Machine-learning estimates, not calculations

Within ML-predicted r2SCAN+rVV10, cubic Ag(111)/tetragonal Ta$_{2}$Se(001) is found to have a work of separation of 0.8 J/m². Within ML-predicted r2SCAN+rVV10, cubic YbIn(110)/rhombohedral KLuS$_{2}$(10-11) (remark: this method failed a lab check: work of separation) is found to have a work of separation of 0.6 J/m². Within ML-predicted r2SCAN+rVV10, orthorhombic Na$_{2}$PtO$_{2}$(001)/orthorhombic Li$_{2}$PdO$_{2}$(001) is found to have a work of separation of 1.3 J/m². Within ML-predicted r2SCAN+rVV10, orthorhombic V$_{3}$B$_{4}$(112)/cubic Fe(110) is found to have a work of separation of 4.7 J/m². cubic K$_{2}$O(111)/rhombohedral RbHoS$_{2}$(10-14) was studied in ML-predicted r2SCAN+rVV10, where its work of separation equals 0.5 J/m². Within ML-predicted r2SCAN+rVV10, Cmcm Fe3Al2Si4(010) on Pm-3m TiRe(110) is found to have a work of separation of 4.2 J/m². tetragonal Pd$_{4}$Se(100)/cubic TiW(111) [bcc (111)] was studied in ML-predicted r2SCAN+rVV10, where its work of separation equals 5.5 J/m². Within ML-predicted r2SCAN+rVV10, trigonal PtSe$_{2}$(0001)/hexagonal WSe$_{2}$(0001) (remark: this method failed a lab check: work of separation) is found to have a work of separation of 0.3 J/m². orthorhombic Ru$_{5}$Si$_{3}$(010)/tetragonal Ba$_{2}$ZrO$_{4}$(001) was studied in ML-predicted r2SCAN+rVV10 (remark: this method failed a lab check: work of separation), where its work of separation equals 1.7 J/m². TiSi$_{2}$(010) [Fddd]/hexagonal NbN(10-11) was studied in ML-predicted r2SCAN+rVV10, where its work of separation equals 3.1 J/m². cubic LiF(100)/tetragonal AgInTe$_{2}$(001) was studied in ML-predicted r2SCAN+rVV10, where its work of separation equals 0.2 J/m². tetragonal TiAl(101)/hexagonal Nb$_{3}$S$_{4}$(10-10) was studied in ML-predicted r2SCAN+rVV10, where its work of separation equals 2.1 J/m². rhombohedral Y$_{2}$C(0001)/rhombohedral Sb(01-15) was studied in ML-predicted r2SCAN+rVV10, where its work of separation equals 2.2 J/m². orthorhombic TaB(010)/hexagonal Li$_{3}$N(11-20) was studied in ML-predicted r2SCAN+rVV10 (remark: this method failed a lab check: work of separation), where its work of separation equals 3.3 J/m². cubic LiI(100)/tetragonal ZnAl$_{2}$Te$_{4}$(100) was studied in ML-predicted r2SCAN+rVV10, where its work of separation equals 0.2 J/m². W(100) [Im-3m]/tetragonal TaRu(111) was studied in ML-predicted r2SCAN+rVV10, where its work of separation equals 5.8 J/m².